Rough figures, taken from calculations and perturbed at random.

Approximate r²SCAN puts the minimum segregation energy for Cr-doped Au at 800 K at about -0.17 eV.
In this work, the minimum segregation energy for Re-doped Ta at 700 K at the approximate r²SCAN level is about 0.2 eV.
If approximate r²SCAN is used for Re in Au at 400 K, the resulting minimum segregation energy is about -0.2 eV.
Modelling In-doped Ir at 400 K with approximate r²SCAN, one finds that the minimum segregation energy is about -1.1 eV.
According to approximate r²SCAN, the minimum segregation energy for W in Pd at 600 K equals about -0.67 eV.
The approximate r²SCAN number for the minimum segregation energy of Zr-doped Ir at 750 K is -0.9 eV.
